# Estimates from a network trained on simulations for materials that may not exist (not calculations)

Task: estimate the ML-r2SCAN+rVV10 result for Au and Ba on each other's sites in BaAu2S2 in I41/amd (charge: 0).
Answer: energy to exchange two nearby atoms 2.41 eV

Task: estimate the ML-DD-RSH-CAM result for a Li-on-Mg substitution (Li_Mg) in MgSrO₂ in Cm (remark: further charges may be stable).
Answer: transition level above valence band (0/-1) 2.27 eV

Task: estimate the ML-r2SCAN with HSE06 band edges result for a Si-on-As substitution (Si_As) in FeAs₄ in C222₁ (remark: further charges may be stable).
Answer: transition level above valence band (0/-1) 0.32 eV

Q: What does ML-DFT-r2SCAN give for a neutral N vacancy defect (Vac_N) in Ti₃TaN₂ in Cmcm (N-rich limit)?
A: The formation energy is 3.94 eV.

Task: estimate the ML model of a dielectric-dependent hybrid+SOC result for the NaNb₀.₇₅Ta₀.₂₅O₃/BiIn₀.₂₅Sc₀.₇₅O₃ heterojunction, pseudomorphic on CaZrO₃(001) (remark: this method failed a lab check).
Answer: electron barrier from the first layer into the second 0.95 eV

Q: What does ML-DFT-HSE06 give for amorphous Al56Si37Y7 oxide (remark: a learned potential made the glass)?
A: The predicted gap with tail states is 5.60 eV.

Q: What does ML-DFT-r2SCAN give for the (011) surface of SnVS3 in P21/c?
A: The surface energy is 0.17 J/m2.

Task: estimate the ML-DFT-r2SCAN result for MgB2 on Si(110).
Answer: interface energy 0.92 J/m²